{"compound": "triclinic Zn₂AuSbO₆", "space_group": "P-1", "method": "ML-r2SCAN+rVV10 shifted to the HSE06 gap", "predicted blueshift of the absorption onset from the bandgap [eV]": 0.29}
{"compound": "tetragonal Cr₂₄Ge₈CN₇", "space_group": "I4/mcm", "method": "ML-r²SCAN", "√⟨v_F²⟩ [×10⁵ m/s]": 1.9}